Estimates from a network trained on simulations for possibly hypothetical materials

ML-r2SCAN predicts that Mg2SnSiAs4 in Pmn21 has a mean electron effective mass of 0.16 m_e. ML-r2SCAN gives Mg4SnGe in R-3m a mean electron effective mass of 0.27 m_e. ML-r2SCAN gives triclinic ordered BiTe$_{0.5}$S$_{2.5}$ in #2 a mean electron effective mass of 0.4 m_e. ML-r2SCAN gives triclinic BaBiBS$_4$ in #2 a mean electron effective mass of 0.9 m_e. ML-r2SCAN predicts that K2ZnGe2O6 in C2221 has a mean electron effective mass of 0.4 m_e. ML-r2SCAN+U+rVV10 predicts that triclinic NaTlUBr$_6$ in #1 has a mean electron effective mass of 23 m_e. ML-r2SCAN gives monoclinic KCa(NH$_2$)$_3$ in #14 a mean electron effective mass of 0.5 m_e. ML-r2SCAN predicts that monoclinic ordered BeSnAs$_{1.5}$P$_{0.5}$ in #5 has a mean electron effective mass of 0.3 m_e. ML-r2SCAN+rVV10 gives Rb5In4I9 in P-4n2 a mean electron effective mass of 0.6 m_e. ML-r2SCAN gives monoclinic ordered Zn$_{0.5}$Cd$_{0.5}$P$_4$ in #14 a mean electron effective mass of 0.7 m_e. ML-r2SCAN predicts that triclinic ordered Ba$_{0.8}$Sr$_{1.2}$Si in #1 has a mean electron effective mass of 0.4 m_e. ML-r2SCAN predicts that cubic Cu$_3$AuSeS in #199 has a mean electron effective mass of 0.3 m_e. ML-r2SCAN+rVV10 gives tetragonal Mg$_2$O(CN$_2$) in #82 a mean electron effective mass of 0.7 m_e. ML-r2SCAN+rVV10 gives cubic SrSe in #225 a mean electron effective mass of 0.4 m_e. ML-r2SCAN+U gives triclinic SrVO$_4$ in #1 a mean electron effective mass of 10 m_e. ML-r2SCAN predicts that triclinic Na$_2$Pa$_2$Ta$_2$O$_{11}$ in #2 has a mean electron effective mass of 20 m_e.